Estimates, from a fitted model

Columns: ML-estimated shear modulus [GPa]; ML-estimated volume per atom [Å³]
B2MnO4 is 90 8.98
Al0.8Co6.17Ni0.15W0.88 is 100 11.52
V0.51Ti0.49O2 is 65 11.27
TiO<sub>3</sub> is 53 10.99
Mg<sub>2</sub>Si<sub>0.49</sub>Sn<sub>0.5</sub>Mo<sub>0.008</sub>Bi<sub>0.002</sub> is 40 23.5
Ca<sub>0.96</sub>Sr<sub>0.04</sub>CO<sub>3</sub> is 34 11.91
Sm<sub>2</sub>WO<sub>6</sub> is 65 13.41
Ni0.2Cu0.8 is 55 11.55